Estimates from a network trained on simulations for real and hypothetical materials (not simulated directly):

crystal	symmetry	system	method	antisite pair formation energy (nearby sites) [eV]
cubic RhCo3N	Pm-3m	Co_Rh + Rh_Co antisite pair, charge: 0	ML-r2SCAN meta-GGA	0.85
rhombohedral WS2 (tungsten(IV) sulfide)	R3m	S_W + W_S antisite pair, charge: 0	ML-r2SCAN+rVV10	9.77
rhombohedral NiS (nickel sulphide)	R3m	Ni_S + S_Ni antisite pair, charge: 0	ML-r2SCAN+rVV10	4.64
monoclinic ErNbO4 (erbium orthoniobate)	P2/c	Er_Nb + Nb_Er antisite pair, charge: 0	ML-r2SCAN meta-GGA	2.23
WNi3	Pmmn	Ni and W on each other's sites, charge: 0	ML-r2SCAN meta-GGA	1.74
cubic CoSi (cobalt monosilicide)	Pm-3m	Co_Si + Si_Co antisite pair, charge: 0	ML-r2SCAN meta-GGA	2.50
IrS	Fm-3m	S and Ir on each other's sites, charge: 0	ML-r2SCAN meta-GGA	3.39
cubic YKRb2F6	-	Y_Rb + Rb_Y antisite pair, charge: 0	ML-r2SCAN meta-GGA	3.00
CaSn(SmO3)2	R-3	Ca and Sn on each other's sites, charge: 0	ML-r2SCAN meta-GGA	1.72
tetragonal Rh2YB2N	I4/mmm	B_Rh + Rh_B antisite pair, charge: 0	ML-r2SCAN meta-GGA	4.07
hexagonal Ta3ScN6	P6_322	Ta_Sc + Sc_Ta antisite pair, charge: 0	ML-r2SCAN meta-GGA	0.44
tetragonal Al8Cu4Lu	I4/mmm	Al_Cu + Cu_Al antisite pair, charge: 0	ML-r2SCAN meta-GGA	0.49
tetragonal ZnLa2BaSe5	I4/mcm	Zn_Ba + Ba_Zn antisite pair, charge: 0	ML-r2SCAN+rVV10	3.63
tetragonal SnHgAg2Se4	I-42m	Ag_Hg + Hg_Ag antisite pair, charge: 0	ML-r2SCAN+rVV10	0.08
orthorhombic SrZnO2 (strontium zincate)	Pnma	Sr_Zn + Zn_Sr antisite pair, charge: 0	ML-r2SCAN meta-GGA	2.58
cubic Ga2Ag	Fd-3m	Ag_Ga + Ga_Ag antisite pair, charge: 0	ML-r2SCAN meta-GGA	0.34